None of the values below was calculated or measured; each is a machine-learned estimate of what the named method would yield. Some random noise has been added.

In the case of RuSi(110) (caesium chloride structure) covered first with a sheet density of 1.1e15 B atoms per cm² and then with In(101) (remark: this method has passed no lab check, and failed one on pairs that react), the work of separation after relaxation from surrogate r2SCAN+rVV10 is 1.25 J/m2.
The surrogate r2SCAN+rVV10 result for the interfacial work of separation of Au(111)/NiGe(011) (MnP structure) with H at a coverage of 1/2 ML between film and substrate (remark: this method has passed no lab check, and failed one on pairs that react) is 1.2 J/m2.
With surrogate r2SCAN+rVV10, the work of separation (relaxed separated slabs minus the joined interface, per unit area, with the impurity on its preferred side) for an overlayer of Cu(001) on V2O5(001) (shcherbinaite structure) with 4.9 atoms/nm² of B at the buried interface (remark: this method failed a lab check: a work of adhesion's change between two substrates) is 1.5 J/m².
In the surrogate r2SCAN description of CuZn(110) on CuAl2-type Ni2B(101) with an amount of N equivalent to 0.19 ML where the two meet (remark: not checked against measurements), the relaxed adhesion energy (work per area to split the interface, minimized over which surface keeps the impurity) is about 2.4 J/m2.
The table lists the surrogate r2SCAN+rVV10 work of adhesion (energy per area to part the interface into relaxed surfaces, leaving the impurity where the energy is lower) for an interface holding a sheet density of 1.1e15 N atoms per cm² between In(101) and rock salt-type HfC(110) (remark: this method has passed no lab check, and failed one on pairs that react) as 1.5 J/m2.
Surrogate r2SCAN+rVV10 relaxed adhesion energy (work per area to split the interface, minimized over which surface keeps the impurity) for a layer of Ag(111) on a substrate of rutile-type IrO2(110) with 2.9e14 O atoms per square centimetre sandwiched between them (remark: this method has passed no lab check, and failed one on pairs that react): about 2.05 J/m2.
Surrogate r2SCAN+rVV10 predicts the relaxed work of separation for a layer of CuAu(101) on a substrate of LiF(001) (rock salt structure) with a sheet density of 8.9e14 S atoms per cm² sandwiched between them (remark: this method failed a lab check: a work of adhesion's change between two substrates) to be about 0.5 J/m².
Estimated interfacial work of separation (both surfaces relaxed, impurity retained by the one that binds it more strongly) for an interface holding S at a coverage of 2.00 ML between Sb(0001) and Sr-ended cubic perovskite-type SrMoO3(001) (remark: not checked against measurements) (surrogate r2SCAN): 0.3 J/m².
The surrogate r2SCAN prediction for the relaxed separation work of the K(110)/TaN-ended tungsten carbide-type TaN(10-11) interface with 12.9 atoms/nm² of Mn (remark: not checked against measurements) is 1.0 J/m².
For HfO2(-111) (baddeleyite structure) covered first with 6.9e14 atoms/cm² of F and then with TiAl(101) (remark: this method failed a lab check: a work of adhesion's change between two substrates), we find the surrogate r2SCAN+rVV10 relaxed adhesion energy (work per area to split the interface, minimized over which surface keeps the impurity) to be 1.08 J/m².
At the surrogate r2SCAN level, the relaxed work of adhesion for scheelite-type BaWO4(001) coated with Tl(0001), with Mn impurities at 8.7e14 cm⁻² at the boundary (remark: not checked against measurements) is 0.3 J/m2.
